Estimated by a model fitted to DFT

bixbyite In2O3, defect pair of Se incorporated on the O sublattice and W incorporated on the In sublattice (Se_{O}–W_{In}) by ML-estimated DFT-HSE06 (remark: shallow levels aren't counted) → transition level (5+/3+) above Ev 0.5 eV
monoclinic HfO2, defect pair of Ba incorporated on the Hf sublattice and Na incorporated on the Hf sublattice (Ba_{Hf}–Na_{Hf}) by surrogate DFT-HSE06 (remark: shallow levels aren't counted) → transition level (3−/5−) above Ev 2.68 eV
monoclinic ordered Hf0.5Zr0.5O2 (Pc), defect pair of Ge incorporated on the Zr sublattice and Ti incorporated on the Hf sublattice (Ge_{Zr}–Ti_{Hf}), long-range-ordered alloy by surrogate DFT-HSE06 (remark: shallow levels aren't counted) → transition level (3−/4−) above Ev 5.35 eV